ML estimates for materials that may not exist:

Q: What does ML-r2SCAN+rVV10 give for Fm-3m Co2MnSi(110) on F-43m GaAs(100) (remark: this method failed a lab check)?
A: The work of separation (WoS) is 2.35 J/m2.

Q: What does ML-r2SCAN+rVV10 give for P6/mmm La10Si8O3(10-10) on Pm-3m CsPbBr3(100) (remark: this method failed a lab check)?
A: The work of separation (WoS) is 1.16 J/m2.